Surrogate-model predictions

1. orthorhombic YGe3(010) grown on tetragonal Ta2B(001): estimated r²SCAN+rVV10 work of separation W_sep 4.33 J m-2
2. Ga2O3(0001) (corundum structure)–Ca(111) interface: estimated r²SCAN+rVV10 (remark: this method failed a lab check: a work of adhesion's change between two substrates) work of separation W_sep 2.51 J m-2
3. trigonal CaO2H2(0001) grown on orthorhombic PdF4(100): estimated r²SCAN+rVV10 work of separation W_sep 1.03 J m-2
4. TiO2-terminated BaTiO3(001) (cubic perovskite type)–Rh(111) interface: estimated r²SCAN+rVV10 (remark: this method failed a lab check: a work of adhesion's change between two substrates) work of separation W_sep 1.78 J m-2
5. hexagonal Pm(0001) grown on tetragonal W5Si3(100): estimated r²SCAN+rVV10 work of separation W_sep 3.01 J m-2
6. trigonal Ti2O(10-10) grown on cubic TiN(100): estimated r²SCAN+rVV10 work of separation W_sep 3.53 J m-2
7. cubic TaN(100) grown on cubic HoNiSb(110): estimated r²SCAN+rVV10 (remark: this method failed a lab check: work of separation) work of separation W_sep 1.84 J m-2
8. hexagonal WSe2(0001) grown on cubic Li2Se(110): estimated r²SCAN+rVV10 work of separation W_sep 0.27 J m-2
9. NiSi2(110) (fluorite type)–Al(111) interface: estimated r²SCAN+rVV10 (remark: this method has passed no lab check, and failed one on pairs that react) work of separation W_sep 2.02 J m-2
10. tetragonal ZrSiS(001) grown on tetragonal W5Si3(100): estimated r²SCAN+rVV10 work of separation W_sep 1.41 J m-2
11. I41/amd Sn(110) on R-3 BaSnF6(01-12): estimated r²SCAN+rVV10 (remark: this method failed a lab check: work of separation) work of separation W_sep 0.65 J m-2
12. hexagonal Ti3SiC2(0001) grown on orthorhombic TcP3(100): estimated r²SCAN+rVV10 (remark: this method failed a lab check: work of separation) work of separation W_sep 4.99 J m-2
13. tetragonal AgAlSe2(101) grown on cubic GeTe(110): estimated r²SCAN+rVV10 work of separation W_sep 0.43 J m-2
14. monoclinic Cu6Sn5(001) grown on orthorhombic Pd3S(001): estimated r²SCAN+rVV10 work of separation W_sep 2.64 J m-2
15. Pm-3m CuAu3(111) on P4mm BaTiO3(100): estimated r²SCAN+rVV10 (remark: this method failed a lab check: work of separation) work of separation W_sep 0.9 J m-2
16. cubic Th(100) grown on tetragonal RuO2(101): estimated r²SCAN+rVV10 work of separation W_sep 5.52 J m-2
17. Sb2O3(100) (valentinite type)–Ir(111) interface: estimated r²SCAN+rVV10 (remark: this method failed a lab check: a work of adhesion's change between two substrates) work of separation W_sep 0.77 J m-2
18. Ti(0001) on NiSi2(110) (fluorite structure): estimated r²SCAN+rVV10 (remark: this method has passed no lab check, and failed one on pairs that react) work of separation W_sep 4.28 J m-2
19. monoclinic Bi2O3(010) grown on cubic AlSb(110): estimated r²SCAN+rVV10 work of separation W_sep 0.4 J m-2
20. Pm-3m HoMg(110) on P-3m1 Ac2O3(01-11): estimated r²SCAN+rVV10 (remark: this method failed a lab check: work of separation) work of separation W_sep 1.25 J m-2
21. cubic CoAl(110) grown on orthorhombic Sr2Nb2O7(010): estimated r²SCAN+rVV10 (remark: this method failed a lab check: work of separation) work of separation W_sep 0.87 J m-2
22. cubic Li(100) grown on cubic YN(100): estimated r²SCAN+rVV10 (remark: this method failed a lab check: work of separation) work of separation W_sep 1.31 J m-2
23. Fm-3m TaC(100) on Ibam Ba2ZnSb2(010): estimated r²SCAN+rVV10 (remark: this method failed a lab check: work of separation) work of separation W_sep 0.88 J m-2
24. trigonal Ti2O(01-11) grown on cubic Li2S(111): estimated r²SCAN+rVV10 (remark: this method failed a lab check: work of separation) work of separation W_sep 0.7 J m-2